Within ML-r2SCAN, Ga12Hg3GeTeAs12Se7 (space group P212121) is found to have an ε$_{∞}$ (r2SCAN) of 11.5.
Within ML-PBEsol+U, CaCrAs2Se7 (space group P21/c) is found to have a high-frequency dielectric constant ε$_{∞}$ of 9.3.
Gd2O2S (space group P-3m1) was studied in ML-r2SCAN, where its high-frequency dielectric constant ε$_{∞}$ equals 4.93.
orthorhombic BCa$_{3}$O$_{7}$Sb (space group Pna2$_{1}$, no. 33) was studied in ML-r2SCAN, where its ε$_{∞}$ (r2SCAN) equals 3.21.
orthorhombic Cr$_{2}$Mg$_{2}$S$_{5}$ (space group Pmc2$_{1}$, no. 26) was studied in ML-r2SCAN and r2SCAN+rVV10, where its high-frequency dielectric constant ε$_{∞}$ equals 7.04.
orthorhombic CdNb$_{2}$O$_{16}$P$_{4}$ (space group C222$_{1}$, no. 20) was studied in ML-HSE06, where its high-frequency dielectric constant ε$_{∞}$ equals 3.08.
monoclinic InNa$_{3}$O$_{8}$V$_{2}$ (space group C2/m, no. 12) was studied in ML-r2SCAN, where its high-frequency dielectric constant ε$_{∞}$ equals 3.33.
Within ML-HSE06, cubic H$_{4}$InRb (space group P2$_{1}$3, no. 198) is found to have a high-frequency dielectric constant ε$_{∞}$ of 2.71.
Within ML-r2SCAN, tetragonal Ca$_{2}$O$_{5}$Sc$_{2}$ (space group P4/nbm, no. 125) is found to have a high-frequency dielectric constant ε$_{∞}$ of 3.82.
Within ML-HSE06, monoclinic C$_{10}$H$_{12}$Br$_{2}$O$_{4}$ (space group P2$_{1}$/c, no. 14) is found to have a high-frequency dielectric constant ε$_{∞}$ of 2.84.
Within ML-r2SCAN, Y2SiO4S (space group Pbcm) is found to have an ε$_{∞}$ (r2SCAN) of 4.38.
Within ML-r2SCAN0, monoclinic Ba$_{5}$O$_{21}$Sn$_{8}$ (space group C2/c, no. 15) is found to have a high-frequency dielectric constant ε$_{∞}$ of 3.30.
Within ML-HSEsol, tetragonal BeMgO$_{2}$ (space group I-42d, no. 122) is found to have a high-frequency dielectric constant ε$_{∞}$ of 2.83.
monoclinic AgGeP$_{3}$Si (space group P2$_{1}$, no. 4) was studied in ML-r2SCAN, where its high-frequency dielectric constant ε$_{∞}$ equals 13.4.
Within ML-r2SCAN, tetragonal KN$_{2}$Sb (space group I-42d, no. 122) is found to have a high-frequency dielectric constant ε$_{∞}$ of 4.92.
KNaNdTaO5 (space group P3) was studied in ML-HSE06, where its high-frequency dielectric constant ε$_{∞}$ equals 3.20.
rhombohedral Cs$_{3}$S$_{3}$SbSe (space group R3c, no. 161) was studied in ML-r2SCAN, where its ε$_{∞}$ (r2SCAN) equals 3.54.
triclinic AlCs$_{2}$F$_{12}$In$_{2}$LiSi (space group P1, no. 1) was studied in ML-r2SCANh, where its high-frequency dielectric constant ε$_{∞}$ equals 2.37.
orthorhombic BaMnSrTe$_{3}$ (space group Cmcm, no. 63) was studied in ML-r2SCAN and r2SCAN+rVV10, where its high-frequency dielectric constant ε$_{∞}$ equals 6.04.
Within ML-HSE06, Al9Si2O16(BO3) (space group Cm) is found to have a high-frequency dielectric constant ε$_{∞}$ of 2.62.
Within ML-r2SCAN and r2SCAN+rVV10, Cs2K4Co2O5 (space group P42/mnm) is found to have a high-frequency dielectric constant ε$_{∞}$ of 3.45.
MnAl2TeO8 (space group Cmmm) was studied in ML-r2SCAN+U and HSE06, where its high-frequency dielectric constant ε$_{∞}$ equals 4.50.
Rb2AgVTe4 (space group Fddd) was studied in ML-r2SCAN, where its ε$_{∞}$ (r2SCAN) equals 6.70.
MgMnF4 (space group Cm) was studied in ML-r2SCAN+U and HSE06, where its high-frequency dielectric constant ε$_{∞}$ equals 2.05.